These calculated values have been blurred a little, so none is exact

| Formula | System | Theory | Remark | Binding energy (Fermi level at the valence band's top) [eV] |
|---|---|---|---|---|
| α-Al2O3 | C on the O sublattice next to a single H interstitial | approximate HSE06 | C_O–H_i(+7) may not be converged; C_O(+6) may not be converged | -1.97 |